The tabulated ML-estimated energy gap of LiFeSbSe3 is 0.49 eV.
Summary
Sr3.97Eu0.03Al14O25
ML-estimated energy gap: 6.81 electron-volts